Estimated by a model fitted to DFT

4H-silicon carbide (space group P6₃mc), K_C-N_C by estimated HSE06 → pairing energy (K_C⁺ + N_C⁺ -> (K_C-N_C)²⁺, energy cost of separating the pair) 0.45 eV
monoclinic hafnium dioxide (space group P2₁/c), Cu_Hf-V_Hf by surrogate HSE06 → pairing energy (neutral defects, energy cost of separating the pair) 1.24 eV